Neural-network predictions for materials that may not exist (not first-principles results):

According to ML-r²SCAN shifted to the HSE06 gap, Ag2 Li1 P1 in I-42d has a double refraction at long wavelengths of 0.074.
At the ML-r2SCAN level, Au1 N1 Sn3 in Pm-3m shows a B of 99 GPa.